Estimated by a model fitted to DFT

{"formula": "alpha-quartz GeO2", "case": "V_Ge defect next to Sr on the Ge sublattice", "xc": "ML-HSE06", "reaction energy gain for Sr_Ge(-2) + v_Ge(0) → Sr_Ge–v_Ge(-2) [eV]": 2.75}
{"formula": "monoclinic ZrO2", "case": "nearest-neighbour configuration of the Co_i defect and Se on the O sublattice", "xc": "surrogate HSE06", "remark": "shallow levels aren't counted", "transition level above valence band (+1/0) [eV]": 3.93}
{"formula": "monoclinic HfO2", "case": "W substituting for Hf beside a W atom occupying a Hf site", "xc": "ML-estimated HSE06", "binding energy of the pair in charge state +3 [eV]": -0.14}
{"formula": "rock-salt MgO", "case": "complex of Sc in place of one Mg atom and a Be_i interstitial", "xc": "surrogate HSE06", "charge-conserving binding energy for Sc_Mg(0) + Be_i(0) + e⁻ → Sc_Mg–Be_i(-1) [eV]": 0.75}
{"formula": "4H-SiC", "case": "interstitial C next to interstitial Cr", "xc": "ML-predicted HSE06", "remark": "shallow levels aren't counted", "ε(+2/+1) measured down from the conduction band edge [eV]": 2.21}
{"formula": "theta-Al2O3", "case": "P on the Al sublattice with a single Hf atom replacing Al as its nearest neighbour", "xc": "estimated HSE06", "binding energy of the pair in charge state -1 [eV]": 1.89}
{"formula": "β-Ga2O3", "sg": "C2/m", "case": "one O atom in an interstitial position immediately neighbouring a single C atom replacing O", "xc": "ML-predicted HSE06", "remark": "shallow levels aren't counted", "0/-2 ionization level above the VBM [eV]": 3.79}
{"formula": "bixbyite In2O3", "case": "Ga_In-Cu_i pair", "xc": "ML-predicted HSE06", "remark": "shallow levels aren't counted", "transition level above valence band (+2/+1) [eV]": 1.56}
{"formula": "wurtzite GaN", "sg": "P63mc", "case": "B on Ga's site next to B on Ga's site", "xc": "estimated HSE06", "binding energy of the +1 complex [eV]": 0.51}
{"formula": "diamond cubic Si", "case": "complex of an extra, interstitial chromium atom and a chromium interstitial", "xc": "ML-predicted HSE06", "charge-conserving binding energy for Cr_i(0) + Cr_i(+1) → Cr_i–Cr_i(+1) [eV]": 0.83}
{"formula": "zinc-blende BAs", "case": "Ba-on-B substitution with an interstitial Cu atom as its nearest neighbour", "xc": "ML-predicted HSE06", "binding energy (positive if they attract) (Ba_B(0) + Cu_i(+1) → Ba_B–Cu_i(+1)) [eV]": 0.67}
{"formula": "zinc-blende BN", "case": "Re_B-Co_i pair", "xc": "estimated HSE06", "remark": "shallow levels aren't counted", "(-1/-2) level measured from the valence band maximum [eV]": 5.6}
{"formula": "wurtzite ZnO", "case": "Ca on Zn's site next to interstitial N", "xc": "ML-estimated HSE06", "remark": "shallow levels aren't counted", "thermodynamic 0/-1 level above the valence band [eV]": 1.79}
{"formula": "β-Si3N4", "case": "Sr_Si substitution next to Zn on the Si site", "xc": "ML-HSE06", "binding energy (positive if they attract) (Sr_Si(0) + Zn_Si(-1) → Sr_Si–Zn_Si(-1)) [eV]": 1.06}
{"formula": "α-quartz SiO2", "case": "interstitial K next to interstitial Li", "xc": "ML-HSE06", "binding energy (Fermi level at the conduction band's bottom) [eV]": 0.05}
{"formula": "zinc-blende GaAs", "sg": "F-43m", "case": "vacancy of As next to interstitial Li", "xc": "estimated HSE06", "binding energy, neutral complex from neutral partners [eV]": 1.51}
{"formula": "HfZrO4", "sg": "Pc", "case": "La_Hf-Lu_Hf complex, an ordered alloy", "xc": "ML-estimated HSE06", "binding energy (positive if they attract) (Fermi level at mid-gap) [eV]": -0.17}
{"formula": "sphalerite ZnTe", "case": "single Te vacancy adjacent to the Mg_Zn substitutional defect", "xc": "ML-predicted HSE06", "charge-conserving binding energy for Mg_Zn(0) + v_Te(0) → Mg_Zn–v_Te(0) [eV]": 0.35}
{"formula": "TiN", "sg": "Fm-3m", "case": "Ag migration by the vacancy mechanism, rock-salt, on N's site, paired with a vacancy of N", "xc": "surrogate r2SCAN", "activation energy for migration [eV]": 3.67}
{"formula": "zinc-blende InP", "sg": "F-43m", "case": "As on the In site paired with Se substituting for P", "xc": "ML-predicted HSE06", "binding energy (positive if they attract) (As_In(0) + Se_P(+1) → As_In–Se_P(+1)) [eV]": 0.59}
{"formula": "rhombohedral LaAlO3", "case": "1NN complex of an empty Al lattice site with Zr at a site normally held by Al", "xc": "surrogate HSE06", "remark": "shallow levels aren't counted", "+2/+1 ionization level above the VBM [eV]": 0.58}
{"formula": "wurtzite AlN", "sg": "P63mc", "case": "nearest-neighbor pair of Si at an Al site and C substituting for Al", "xc": "ML-predicted HSE06", "pair binding energy for a Fermi level at the conduction band's bottom [eV]": 2.33}
{"formula": "LiTaO3", "sg": "R3c", "case": "vacancy-mediated As diffusion, rhombohedral, on O's site, paired with a vacancy of O, charge +1", "xc": "ML-predicted r2SCAN", "diffusion barrier [eV]": 2.39}
{"formula": "bixbyite Y2O3", "case": "P_Y-O_i pair", "xc": "ML-estimated HSE06", "binding energy with the Fermi level at mid-gap [eV]": 1.61}
{"formula": "cubic diamond (C)", "case": "complex of a Be_C substitution and a sodium interstitial", "xc": "surrogate HSE06", "Fermi-level-dependent binding energy at the valence band's top [eV]": 1.71}
{"formula": "orthorhombic Si2N2O", "case": "B-on-Si substitution as a nearest neighbour of the Fe interstitial", "xc": "ML-estimated HSE06", "remark": "shallow levels aren't counted", "transition level above valence band (0/-1) [eV]": 4.59}
{"formula": "ZrSiO4", "sg": "I41/amd", "case": "I on the O site paired with a O vacancy in the +1 charge state, zircon-type", "xc": "surrogate r2SCAN", "kinetic barrier to long-range diffusion [eV]": 4.05}
{"formula": "ZnSe", "case": "In interstitial carrying total charge +1, zinc-blende", "xc": "ML-r2SCAN", "kinetic barrier to long-range diffusion [eV]": 1}
{"formula": "zinc-blende CdTe", "case": "Sb on interstitial sites with charge +1", "xc": "ML-r2SCAN", "energy barrier for diffusion (excluding formation) [eV]": 0.62}
{"formula": "crystalline InGaZnO4, with Ga and Zn ordered in rows", "case": "Y substituting for Ga next to a vacancy on the Ga sublattice", "xc": "surrogate HSE06", "remark": "shallow levels aren't counted", "ε(+1/0) − E_V [eV]": 0.81}
{"formula": "hafnon, HfSiO4", "case": "Te_int [-2]", "xc": "ML-estimated HSE06", "migration barrier [eV]": 0.67}
{"formula": "zinc-blende AlAs", "case": "La interstitial in charge state +3", "xc": "ML-estimated r2SCAN", "migration barrier [eV]": 1.56}